# Learned estimates of DFT results for real and hypothetical materials

[ML-DFT-PBEsol] LaVSi3 (P-62m): formation energy = -0.56 eV/atom
[ML-r2SCAN+rVV10] RbInCl2F2 (No. 123): formation energy = -2.40 eV/atom
[ML-r2SCAN+rVV10] C10H16Ga2 (No. 14): formation energy = -0.06 eV/atom
[ML-r2SCAN+U+rVV10] Rb3TiH6 (No. 14): formation energy = -0.35 eV/atom
[ML-DFT-r2SCAN] InPd15Ge4 (No. 123): formation energy = -0.38 eV/atom
[ML-DFT-r2SCAN] Mg2SnTe3 (No. 164): formation energy = -0.72 eV/atom
[ML-DFT-PBEsol] LiNb7Ir4C5 (C2): formation energy = -0.48 eV/atom
[ML-vdW-DF-cx] Li4Pd3 (I4/mmm): formation energy = -0.34 eV/atom